Estimated by a model fitted to DFT

Calculations on the Hf–P complex (Hf<sub>Ga</sub>–P<sub>N</sub>) in hexagonal GaN with surrogate HSE06 hybrid DFT yield a binding energy (positive if they attract) (Fermi level at the conduction band's bottom) of -0.22 eV. Calculations on Mg on Zr's site next to interstitial Fe in monoclinic ZrO2 (space group P21/c) with estimated HSE06 hybrid DFT yield a binding energy (positive if they attract) (Mg_Zr(-2) + Fe_i(+2) → Mg_Zr–Fe_i(0)) of 1.71 eV. Calculations on Ca on Zn's site next to interstitial Fe in zinc-blende ZnS (space group F-43m) with surrogate HSE06 hybrid DFT (remark: shallow levels aren't counted) yield a transition level below conduction band (+1/0) of 1.19 eV. Calculations on the C–La complex (C<sub>Hf</sub>–La<sub>Zr</sub>) in ordered Hf<sub>0.5</sub>Zr<sub>0.5</sub>O<sub>2</sub> (space group Pc) (ordered alloy phase) with surrogate HSE06 hybrid DFT yield a binding energy (positive if they attract) (between neutral defects) of 1.39 eV. Calculations on Lu interstitial migration in bixbyite In<sub>2</sub>O<sub>3</sub> (3+ charge state) with ML-predicted r2SCAN meta-GGA yield a migration barrier of 1.85 eV. Calculations on the C–Y complex (C<sub>O</sub>–Y<sub>Ti</sub>) in rutile TiO<sub>2</sub> (space group P4<sub>2</sub>/mnm) with surrogate HSE06 hybrid DFT (remark: shallow levels aren't counted) yield a transition level above valence band (0/-1) of 2.7 eV. Calculations on the Mo–Be complex (Mo<sub>Ga</sub>–Be<sub>i</sub>) in β-Ga<sub>2</sub>O<sub>3</sub> with ML-HSE06 hybrid DFT yield a binding energy (positive if they attract) (Mo_Ga(+3) + Be_i(+2) → Mo_Ga–Be_i(+5)) of -1.74 eV. With ML-predicted HSE06 hybrid DFT, we obtain for the Sr–vacancy complex (Sr<sub>W</sub>–V<sub>W</sub>) in 2H-WS<sub>2</sub> (space group P6<sub>3</sub>/mmc) (remark: shallow levels aren't counted) a transition level below conduction band (-1/-2) of 0.57 eV. Calculations on the Al–Ga complex (Al<sub>Si</sub>–Ga<sub>Si</sub>) in ZrSiO<sub>4</sub> (space group I4<sub>1</sub>/amd) with ML-estimated HSE06 hybrid DFT yield a binding energy (positive if they attract) (Fermi level at the valence band's top) of 0.48 eV. Calculations on the Cd–Ga complex (Cd<sub>Al</sub>–Ga<sub>Al</sub>) in theta-Al<sub>2</sub>O<sub>3</sub> with ML-predicted HSE06 hybrid DFT (remark: shallow levels aren't counted) yield a transition level below conduction band (0/-1) of 5.58 eV. With surrogate HSE06 hybrid DFT, we obtain for the Al–Fe complex (Al<sub>Si</sub>–Fe<sub>Si</sub>) in β-Si<sub>3</sub>N<sub>4</sub> (remark: shallow levels aren't counted) a transition level above valence band (-1/-2) of 1.9 eV. With ML-HSE06 hybrid DFT, we obtain for the Al–Co complex (Al<sub>Hf</sub>–Co<sub>i</sub>) in ferroelectric orthorhombic HfO<sub>2</sub> (remark: shallow levels aren't counted) a transition level above valence band (+2/+1) of 1.95 eV. Calculations on the Cl–P complex (Cl<sub>O</sub>–P<sub>Si</sub>) in sinoite (Si<sub>2</sub>N<sub>2</sub>O) with ML-HSE06 hybrid DFT yield a binding energy (positive if they attract) (Fermi level at the valence band's top) of -0.74 eV. Calculations on diffusion of O-site Se via O vacancies in rutile GeO<sub>2</sub> (neutral charge state) with surrogate r2SCAN meta-GGA yield a migration barrier of 3.63 eV. With surrogate HSE06 hybrid DFT, we obtain for the Na–Cl complex (Na<sub>B</sub>–Cl<sub>i</sub>) in c-BN a binding energy (positive if they attract) (Fermi level at mid-gap) of 2.87 eV. With estimated HSE06 hybrid DFT, we obtain for the Ge–vacancy complex (Ge<sub>La</sub>–V<sub>La</sub>) in rhombohedral AlLaO<sub>3</sub> (space group R-3c) a binding energy (positive if they attract) (Ge_La(-1) + v_La(-3) → Ge_La–v_La(-4)) of -0.07 eV. Calculations on F on O's site next to S on O's site in α-quartz SiO2 (space group P3221) with ML-HSE06 hybrid DFT (remark: shallow levels aren't counted) yield a transition level below conduction band (+1/-1) of 2.67 eV. Calculations on N substituting for O adjacent to vanadium in an interstitial position in hexagonal La<sub>2</sub>O<sub>3</sub> (space group P-3m1) with ML-predicted HSE06 hybrid DFT yield a binding energy (positive if they attract) (N_O(-1) + vanadium_i(+1) → N_O–vanadium_i(0)) of 0.81 eV. Calculations on a complex of As-site Br and Ga-site In in cubic gallium arsenide with estimated HSE06 hybrid DFT yield a binding energy (positive if they attract) (Br_As(0) + In_Ga(0) → Br_As–In_Ga(0)) of 0.29 eV. With surrogate r2SCAN meta-GGA, we obtain for diffusion of Ni-site Pt via Ni vacancies in fcc Ni a migration barrier of 1.42 eV. Calculations on the Mn–Si complex (Mn<sub>Al</sub>–Si<sub>Al</sub>) in 2H-AlN with ML-HSE06 hybrid DFT yield a binding energy (positive if they attract) (Fermi level at the valence band's top) of -1.09 eV. Calculations on diffusion of N-site In via N vacancies in WC-type TaN with ML-predicted r2SCAN meta-GGA yield a migration barrier of 5.22 eV. Calculations on the Ti–F complex (Ti<sub>In</sub>–F<sub>i</sub>) in CuAu-I ordered In<sub>0.5</sub>Ga<sub>0.5</sub>As (ordered alloy phase) with surrogate HSE06 hybrid DFT yield a binding energy (positive if they attract) (Ti_In(+1) + F_i(-1) → Ti_In–F_i(0)) of 0.53 eV. With estimated HSE06 hybrid DFT, we obtain for the C–O complex (C<sub>Si</sub>–O<sub>Si</sub>) in diamond cubic Si a binding energy (positive if they attract) (Fermi level at mid-gap) of 1.12 eV.